Estimates, from a fitted model

Columns: ML-estimated index of refraction; ML-estimated melting point T_m [K]
La2Rb2OsO6, 2.17, 1621
Cs12TbFe3Ag3Cl24, 1.68, 784
Ca3Ti5Zn2O15, 2.26, 1789
Nd2MoS6, 3.09, 1556
Sn0.67Si0.33O2, 1.92, 1925
CuBrLaTa2O7, 2.18, 1686
lutetium scandate (LuScO3), 2.08, 2445
Lu2Fe3Si3O12, 1.84, 1761
NaCs3O2, 1.94, 781
I0.15Cl1.85, 1.97, 261
C4O4N2TeBr2, 1.82, 481
LiBrO3, 1.71, 567
Al0.998Fe0.002KO2, 1.59, 1792
Ni3AlI9, 2.44, 750
Na2TeBr6, 2.09, 737
LiLu0.97Ho0.03F4, 1.47, 1153